Surrogate-model predictions for possibly hypothetical materials (not first-principles results):

[ML-DFT-r2SCAN] Fe6Rh2Pt (space group P-3m1): incompressibility = 200 GPa
[ML-r²SCAN+rVV10] Fr5La2Am3S10 (space group Cmcm): incompressibility = 37 GPa
[ML-DFT-r2SCAN] La3MgAl3V9W9 (space group P-1): incompressibility = 127 GPa
[ML-DFT-r2SCAN] ZrNb3Cu2As3O19 (space group P21): incompressibility = 105 GPa